{"formula": "Ba3GaAs3", "sg": "Pnma", "case": "temperature: 300", "xc": "ML-r2SCAN+rVV10", "direction-averaged phonon thermal conductivity of the isotopically pure crystal at 300 K from the Boltzmann transport equation with r2SCAN [W/m-K]": 1.20}